compound & functional & remark & valence band discontinuity ΔE_v (positive if higher in the first layer) [eV] \\
\hline
In0.1875Al0.125Ga0.6875As–GaP heterointerface, pseudomorphic on In0.4375Ga0.5625As(001) & ML-HSE06 + SOC & this method failed a lab check & 0.08 \\
Zn0.4375Mg0.5625Te–CdTe heterointerface, pseudomorphic on AlSb(001) & ML-HSE06 + SOC & this method failed a lab check & -0.52 \\
GaAs0.4375Sb0.5625–In0.0625Al0.9375P heterointerface, pseudomorphic on GaP(001) & ML-HSE06 + SOC & this method failed a lab check & 1.94 \\
Mg0.125Cd0.1875Zn0.6875O/Al0.6875Ga0.3125N on In0.0625Ga0.9375N(0001) & ML-HSE06 + SOC & this method failed a lab check & 0.40 \\
Al0.125Ga0.875As0.5625Sb0.4375–AlAs0.3125Sb0.6875 heterointerface, pseudomorphic on InAs(001) & ML-HSE06 + SOC & this method failed a lab check & 0.37 \\
Si0.09375Ge0.90625/Al0.6875Ga0.3125Sb on In0.1875Ga0.8125P(001) & ML-HSE06 + SOC & this method failed a lab check & -0.27 \\
Si0.8125Ge0.1875–In0.375Al0.625P heterointerface, pseudomorphic on GaAs0.9375P0.0625(001) & ML-HSE06 + SOC & this method failed a lab check & 0.75 \\
Al0.1875Ga0.8125As0.25Sb0.75–InAs heterointerface, pseudomorphic on GaSb(001) & ML-HSE06 + SOC & this method failed a lab check & 0.45 \\
ZnSe–AlAs heterointerface, pseudomorphic on GaAs(001) & ML-HSE06 + SOC & this method failed a lab check & -0.45 \\
Si0.09375Ge0.90625–Al0.8125Ga0.1875P heterointerface, pseudomorphic on Ge(110) & ML-HSE06 + SOC & this method failed a lab check & 1.41 \\
In0.1875Ga0.8125P/InAs on Al0.125Ga0.875As(001) & ML-HSE06 + SOC & this method failed a lab check & -0.69 \\
In0.3125Ga0.6875P/Al0.6875Ga0.3125As on GaAs(001) & ML-HSE06 + SOC & this method failed a lab check & -0.03 \\
AlAs0.25P0.75–Al0.8125Ga0.1875As0.9375P0.0625 heterointerface, pseudomorphic on GaAs(001) & ML-HSE06 + SOC & this method failed a lab check & -0.33 \\
In0.3125Al0.6875Sb–In0.0625Al0.5Ga0.4375Sb heterointerface, pseudomorphic on ZnS0.25Te0.75(110) & ML-HSE06 + SOC & this method failed a lab check & 0.01 \\
Ge/Si0.875Ge0.125 on Ge(110) & ML-HSE06 + SOC & this method failed a lab check & 0.50 \\
Zn0.6875Mg0.3125S0.1875Se0.8125–Al0.4375Ga0.5625As heterointerface, pseudomorphic on Si(110) & ML-HSE06 + SOC & this method failed a lab check & -1.15 \\
Mg0.125Cd0.1875Zn0.6875O–ZnO heterointerface, pseudomorphic on Mg0.25Zn0.75O(0001) & ML-HSE06 + SOC & this method failed a lab check & -0.04 \\
GaAs0.375Sb0.625/In0.25Al0.1875Ga0.5625As0.5Sb0.5 on In0.25Al0.75Sb(001) & ML-HSE06 + SOC & this method failed a lab check & 0.18 \\
Zn0.1875Mg0.8125Se0.625Te0.375–Ge0.875Sn0.125 heterointerface, pseudomorphic on In0.1875Al0.8125As(001) & ML-HSE06 + SOC & this method failed a lab check & -1.50 \\
Al0.5625Ga0.4375P–GaAs0.5P0.25Sb0.25 heterointerface, pseudomorphic on GaAs(001) & ML-HSE06 + SOC & this method failed a lab check & -0.93 \\
GaAs–Zn0.625Mg0.375Se0.75Te0.25 heterointerface, pseudomorphic on Al0.3125Ga0.6875As(001) & ML-HSE06 + SOC & this method failed a lab check & 0.65 \\
GaAs0.875P0.125/Al0.25Ga0.75As on AlAs0.875Sb0.125(110) & ML-HSE06 + SOC & this method failed a lab check & 0.12 \\
Si0.28125Ge0.71875–GaAs heterointerface, pseudomorphic on Ge(110) & ML-HSE06 + SOC & this method failed a lab check & 0.40 \\
GaP/In0.3125Al0.6875P on GaAs(001) & ML-HSE06 + SOC & this method failed a lab check & 0.51 \\